Estimates, from a fitted model

# ML-estimated formation enthalpy [eV/atom]; ML-estimated shear modulus [gigapascals]; ML-estimated highest Raman-active frequency [THz]; ML-estimated thermal conductivity λ [W/(m K)]
Re$_{4}$O$_{9}$ -1.53 128 23.5 29
Gd$_{0.6}$Ho$_{0.4}$CoO$_{2.968}$ (Pnma) -2.62 95 20.6 3.7
Eu$_{0.89}$Ba$_{0.11}$O -3.13 52 8.49 1.8
Ag2Sn (I4/mmm) -0.02 20.1 4.45 56
Cs$_{2}$KNdCl$_{6}$ -2.48 8.8 8.05 0.71
yttrium sesquiselenide -2.14 25.8 6.70 2.6
HfAl$_{1.74}$Zn$_{1.26}$ -0.45 76 10.2 44
NdZr$_{5}$ScSb$_{4}$ -0.92 51 7.62 8
tungsten triiodide -0.21 9.6 6.31 1.6
lithium imide -0.56 31.4 74.0 5.1
CsK₂PrSb₂ -0.79 9.3 5.32 0.65
boron dihydride 0.00 4.90 92.5 6.5
C2Si -0.16 206 32.4 320
CrCl$_{3}$F$_{6}$ -1.49 5.7 25.2 1.2
Mn$_{2}$Zn$_{3}$ -0.11 46.4 7.54 17
In$_{2}$Os 0.01 71 6.55 7.6
BaRuCl6 -1.56 10.3 10.8 0.9
In$_{4}$As$_{3}$ -0.19 25.8 6.25 6.2
Na$_{3}$BSb$_{2}$ (P4$_{2}$/mnm) -0.24 9.3 24.8 1.8
PdPt$_{8}$ 0.01 66 5.98 62
Rb$_{3}$Bi$_{2}$I$_{6}$Cl$_{3}$ -1.15 6.9 6.48 0.24
Ga$_{5}$Pd$_{3}$ -0.59 43.0 6.91 45
tantalum tetrabromide -1.04 9.3 8.36 1.1
TmSi8Ni4 -0.48 86 12.6 21
YGe$_{2}$ -0.66 32.5 7.17 14
FeI3 -0.30 7.8 6.41 1.1
PrGaH$_{6}$ -0.23 32.2 53.8 2.7
AgSnF$_{3}$ -1.86 10.2 13.3 0.56
Cs$_{3}$K(TeO$_{4}$)$_{2}$ (P-3m1) -1.67 14.1 24.5 1.1
LaAlN2 -1.62 72 23.4 5.4
K$_{2}$SnBr$_{4}$ -1.49 7.1 4.71 0.53
SiPt$_{3}$ -0.59 67 10.8 5.4